Estimates, from a fitted model

compound | ML-estimated volume per atom [Å³]
K2P: 31.6
BrO: 22.1
BaCuAsF: 20.1
Sr2YCoBa2O7: 15.66
Li2EuGeO4: 11.96
Ag4As5S10: 21.5
AsN3Zn2: 11.62
CoS3B3O2: 14.73
Rb2Na2La4Nb2O13: 16.13
Al2NaCl5O: 23.2
Sr4La2Ni2O9: 14.63
CsHo7Se11: 28.6
Eu2Pt17: 16.47
CsAl(SeO4)2 (No. 164): 15.80
LiPrO2: 12.90
BaFe7O12: 11.39